Estimates, from a fitted model

# ML-estimated elastic constant C12 [gigapascals]; ML-estimated enthalpy of formation ΔH_f [eV/atom]; ML-estimated bulk modulus K [GPa]; ML-estimated volume per atom [Å³]; ML-estimated Debye temperature [K]
TiSO$_3$ | 48.7 -2.24 49 12.8 400
Cu$_{0.99}$Au$_{0.01}$ | 123 -0.01 140 11.8 339
Na2PtBr6 | 12.9 -1.02 16 29 131
Cs$_2$SnI$_{5.81}$Br$_{0.19}$ | 8.2 -1.08 10 44 99.4
Ir$_{0.91}$Se$_{1.99}$Te$_{0.01}$ | 79 -0.40 120 19.4 247
YCo$_2$B$_2$S | 106 -0.84 170 12.1 516
CeAu4Cu0.56Ni1.44 | 100 -0.37 130 17.4 204
cubic MgFeO$_2$ (Fm$\bar{3}$m) | 108 -2.29 150 9.9 617
Si$_{0.2}$As$_{0.8}$ | 35.3 -0.06 38 22 261
Mn$_2$InO$_3$FeAs | 86 -1.37 90 14.0 309
cubic Gd$_4$Al$_{12}$Fe (Im$\bar{3}$m) | 41.8 -0.44 80 19.0 399
tetragonal LaCr$_4$Al$_8$ (I4/mmm) | 33.4 -0.25 100 16.3 479
MnSiSe4 | 24.0 -0.57 31 24 205
AsF$_3$ | 5.7 -2.19 9 16.5 186
Cs$_3$EuBr$_6$ | 6.9 -2.08 12 43 106
Nb$_{0.1}$B$_{0.9}$ | 126 -0.21 230 7.8 916
K2Ce3PdW6Se26 | 19.4 -0.75 27 27 157
Ta$_{12}$Ge$_3$C$_{10}$ | 160 -0.64 270 12.3 436
C$_2$SiTa$_5$ | 165 -0.64 270 13.7 408
Zr0.87Sc0.13O1.9091 | 139 -3.80 180 11.5 573
cubic Mn$_3$La$_2$(GeO$_4$)$_3$ (Ia$\bar{3}$d) | 95 -2.53 130 12.7 444
Ir$_{0.67}$V$_{0.33}$ | 203 -0.40 290 13.9 396
Tb$_4$CaNi | 26.9 -0.19 40 30 177
Fe$_{0.2}$Mn$_{0.8}$ | 83 -0.04 120 12.3 423
Nb$_{0.38}$Mo$_{0.62}$ | 150 -0.11 230 16.4 393
Mg3Y2Si3O12 | 90 -3.44 140 11.2 650
GeSb6Se10 | 21.8 -0.26 38 27 191
Rb$_2$PtBr$_6$ | 10.4 -1.19 14 32 124
Pb$_{0.95}$Sn$_{0.05}$ | 38.6 -0.02 42 30 105
FeRh$_3$ | 181 -0.09 230 13.4 432
Ga$_{0.98}$Al$_{0.02}$Sb | 40.9 -0.22 56 29 271
Ru$_{0.4}$Co$_{0.6}$ | 169 0.06 240 12.1 475